Machine-learning estimates for known or invented materials.

At the ML-DFT (r2SCAN) level, intermetallic Ca$_8$Zn$_3$Cr$_8$Au$_2$ (space group P4mm) shows a bulk elastic modulus of 44.0 GPa.

According to ML-hybrid DFT (HSE06), the (210) surface of Mg3CdSe4 (space group P-43m) (from the bulk band edges) has an ionisation energy of 6.76 eV.

At the ML-DFT (r2SCAN) level, Sc9SbAs2O21 (space group Amm2) shows a bulk elastic modulus of 186 GPa.

According to ML-r2SCAN+U, the (010) facet of cobalt tantalum oxide (CoTa$_2$O$_6$) (space group Pbcn) has a specific surface energy of 1.18 J/m².

According to ML-r2SCAN+rVV10, andalusite (Al$_2$SiO$_5$) has a bulk elastic modulus of 151 GPa.

At the ML-DFT (r2SCAN) level, the (11-20) surface of U4Pa6Pd5 (space group R3) shows a DFT-r2SCAN adsorption energy of atomic oxygen of -3.10 eV.

According to ML-r2SCAN+U+rVV10, the (011) surface of C4H8Ca2N4NiO10 (space group P21/c) (from the bulk band edges) has an ionisation energy of 5.71 eV.

According to ML-DFT (r2SCAN), Ba$_3$Si$_4$C$_6$ (space group P6/mmm) has a bulk elastic modulus of 99 GPa.

According to ML-r2SCAN+rVV10, the MgAl$_2$C$_2$(10-11)/ZrCoBi(100) interface (remark: this method failed a lab check) has a W$_{sep}$ of 1.81 J/m².

At the ML-r2SCAN+rVV10 level, a-Zr$_{0.94}$Al$_{0.06}$O$_{1.635}$N$_{0.223}$ (remark: a learned potential made the glass) shows a Young's modulus of 144 GPa.

At the ML-r2SCAN+rVV10 level, a-Al$_{38}$H$_{39}$N$_{17}$C$_6$ (mass density 2.322 g cm⁻³) (remark: a learned potential made the glass) shows a formation energy relative to the pure elements of -0.79 eV per atom.

At the ML-r2SCAN+rVV10 level, LaScAs2 (space group R-3m) shows a bulk elastic modulus of 81 GPa.

At the ML-HSE06 + spin-orbit coupling level, the junction between In$_{0.8125}$Ga$_{0.1875}$As and In$_{0.1875}$Al$_{0.0625}$Ga$_{0.75}$As, pseudomorphic on InP(001) (remark: this method failed a lab check) shows a conduction band offset ΔE$_c$ (positive if lower in In$_{0.8125}$Ga$_{0.1875}$As) of 0.29 eV.

At the ML-r2SCAN+rVV10 level, R-3c Ni3C(01-12) on I23 Bi12SiO20(100) (remark: this method failed a lab check) shows a W$_{sep}$ of 1.87 J/m².

According to ML-DFT (r2SCAN), Zr$_{13}$BAsC$_3$N$_4$ (space group R-3m) has an E$_{form}$ of -1.20 eV per atom.

According to ML-DFT (r2SCAN), TaY on amorphous SiO2 (remark: a learned potential made the glass) has an unrelaxed interfacial separation energy per unit area of 3.01 J/m².

According to ML-DFT (r2SCAN), Fe$_{69}$Al$_{23}$Ni$_8$ amorphous alloy (remark: a learned potential made the glass; the modulus is about 15% above a fully relaxed glass's) has a Young's modulus of 141 GPa.

According to ML-r2SCAN+rVV10 with HSE06 band edges, a Ni(100) contact on SiC$_2$N$_4$(100) (remark: this method failed a lab check) has an electron barrier height of 3.18 eV.

At the ML-DFT (r2SCAN) level, LiBi$_2$NbTe$_2$O$_{10}$(010) (space group P-1) shows a specific surface energy of 0.44 J/m².

At the ML-DFT (r2SCAN) level, YMoO4 (space group C2) shows an electronic part of the relative permittivity (ε$_{el}$) of 5.65.

According to ML-PBEsol+U, on the structure from r2SCAN, 8H-Ba$_2$CrTaO$_6$ has an electronic part of the relative permittivity (ε$_{el}$) of 5.38.

At the ML-r2SCAN with HSE06 band edges level, W on ZnO(0001) (remark: this method failed a lab check) shows an electron barrier height of -0.57 eV.

According to an ML model of a dielectric-dependent hybrid + spin-orbit coupling, the junction between KSbO$_3$ and Ba$_{0.5}$Sr$_{0.5}$Zr$_{0.75}$Sn$_{0.25}$O$_3$, pseudomorphic on LaAlO$_3$(001) (remark: this method failed a lab check) has a conduction band offset ΔE$_c$ (positive if lower in KSbO$_3$) of 3.95 eV.

At the ML-PBE0 level, a vacancy on the molybdenum sublattice in yttrium molybdenum oxide (Y$_2$MoO$_5$) (space group I4/m) (remark: further charges may be stable) shows an E(+/0) - E$_{VBM}$ of 1.00 eV.